FeGaGe2 [P4/nmm] by ML-DFT-r2SCAN -> predicted band gap 0.00 eV
Mg₃In₂AsPd₆Se₁₀ [C2] by ML-DFT-r2SCAN -> predicted band gap 0.00 eV
TeCu3Au2 [Cmmm] by ML-DFT-r2SCAN -> shear modulus 21.5 GPa
a-(Al₂O₃)₀.₅₅(Ta₂O₅)₀.₃₂(La₂O₃)₀.₁₃ by ML-DFT-r2SCAN (remark: a learned potential made the glass) -> static dielectric constant 13.8